{"compound": "AlGaN₂(101̄0) contacted by Sc₅Si₃", "method": "ML-r²SCAN", "interfacial energy [J/m²]": -0.23}
{"compound": "Se-Ga-Sb glass (13 at.% Ga and 6 at.% Sb, balance Se)", "method": "ML-r2SCAN+rVV10", "remark": "a learned potential made the glass", "ΔE_form [eV per atom]": -0.16}
{"compound": "tetragonal ThOSe(001) with a cubic SrO(100) overlayer", "method": "ML-r2SCAN+rVV10 with HSE06 band edges", "valence band step from ThOSe to SrO [eV]": 0.59}
{"compound": "germanium disulfide (GeS₂)", "space_group": "I4̄2d", "system": "neutral S vacancy defect (VS), S-rich", "method": "ML-r²SCAN", "ΔE_f [eV]": 1.60}
{"compound": "YAlTe3", "space_group": "Pnma", "system": "(100) surface, from the bulk band edges", "method": "ML-HSE06", "ionization potential [eV]": 5.58}
{"compound": "La4Y2Ti3O15", "space_group": "R-3c", "system": "O vacancy", "method": "ML-PBE0", "remark": "further charges may be stable", "(+/0) thermodynamic transition level above the valence band edge [eV]": 4.26}
{"compound": "ZnHf₂P", "space_group": "Cmcm", "method": "ML-r²SCAN", "unscreened plasma frequency [eV]": 3.50}
{"compound": "Zn₉Cu₂Ru(213̄0) surface", "space_group": "P6₃/mmc", "method": "ML-r²SCAN", "workfunction [eV]": 4.38}
{"compound": "VCdBiO₅", "space_group": "Pna2₁", "method": "ML-r²SCAN", "shear modulus [GPa]": 28.8}
{"compound": "Ge/Si₀.₁₈₇₅Ge₀.₆₈₇₅Sn₀.₁₂₅ heterostructure grown on In₀.₃₁₂₅Al₀.₂₅Ga₀.₄₃₇₅As(110)", "method": "ML-HSE06 with spin–orbit coupling", "remark": "this method failed a lab check", "valence band step from Si₀.₁₈₇₅Ge₀.₆₈₇₅Sn₀.₁₂₅ to Ge [eV]": 0.07}
{"compound": "NH₄PbI₃", "space_group": "Pnma", "method": "ML-HSE06", "estimated VBM–CBM gap [eV]": 3.18}
{"compound": "TiN(001) on a tetragonal zirconia-type ZrO₂(001) substrate", "method": "ML-r2SCAN+rVV10 with HSE06 band edges", "Φ_Bn [eV]": 0.86}
{"compound": "pyrochlore-type La₂Zr₂O₇(110) with an anticotunnite Cs₂S(001) overlayer", "method": "ML-r2SCAN+rVV10 with HSE06 band edges", "valence band step from La₂Zr₂O₇ to Cs₂S [eV]": 2.28}
{"compound": "Au₂Al₅Pd₅", "space_group": "P4/m", "method": "ML-r²SCAN", "unscreened plasma frequency [eV]": 5.91}
{"compound": "As-La-S-Te glass (21 at.% La, 18 at.% S and 16 at.% Te, balance As)", "method": "ML-r2SCAN+rVV10", "remark": "a learned potential made the glass", "density ρ [g/cc]": 5.28}
{"compound": "In₂AsP(001) contacted by Zr₂Pd", "method": "ML-r2SCAN with HSE06 band edges", "remark": "this method failed a lab check", "Φ_Bn [eV]": -0.12}